Estimates, from a fitted model

Columns: ML-estimated formation enthalpy [eV atom⁻¹]; ML-estimated Knoop hardness [GPa]; ML-estimated Debye temperature [kelvins]
Al2CdCu -0.10 3.87 333
SrLiN (Pnma) -0.60 4.29 370
LiFeF4 (P3121) -2.8 2.58 443
MgH2N4O4 -0.65 1.31 339
Si3Hg22 0.06 0.68 77.7
MnO2.0304Cl0.1296H0.32 -1.8 7.7 446
Mg2Cd4RhCl15 -1.4 1.03 198
Lu2Cu -0.23 2.67 188